The following values are all machine-learning estimates of the named functional's results, rather than calculations or measurements. Some random noise has been added.

With the ML-predicted HSE06 functional, the complex binding energy (sum of the two neutral formation energies minus that of the neutral pair) for the Cl-on-As substitution with one Se atom in place of a host As atom as its nearest neighbour in InGaAs2 works out to 0.1 eV.
As for one Bi atom in place of a host Be atom in the first coordination shell of the As_O substitutional defect in wurtzite BeO, the neutral complex binding energy with ML-predicted HSE06 comes out at about 5.28 eV.
Note on Nb(110) on fluorite-type CaF2(111) with 11.0 atoms of B per square nanometre trapped beneath the film (remark: this method failed a lab check: a work of adhesion's change between two substrates): work of adhesion (energy per area to part the interface into relaxed surfaces, leaving the impurity where the energy is lower) with ML-predicted r2SCAN+rVV10 is 0.6 J/m².
System: a complex of Be occupying one Ce site and interstitial Pt at nearest-neighbour separation in fluorite CeO2; functional: ML-predicted HSE06; pair dissociation energy (energy needed to split the neutral pair into isolated neutral defects): 5.86 eV.
ML-predicted r2SCAN+rVV10 predicts the impurity-modified work of separation for Zn(0001) deposited over 9.3e14 atoms/cm² of B on FeB-type HfSi(111) (remark: this method has passed no lab check, and failed one on pairs that react) to be about 1.87 J/m².
The short answer is that the ML-predicted HSE06 binding energy (cost of moving the two defects far apart, all species neutral) for one vanadium atom in an interstitial position and Ti substituting for Ge in adjacent positions in the GeO2 (P42/mnm) lattice is 1.2 eV.
For Cl at an interstitial site attached to a single Be4V defect in germanium (remark: all defects neutral), the ML-predicted HSE06 interstitial trapping energy is about 5.2 eV.
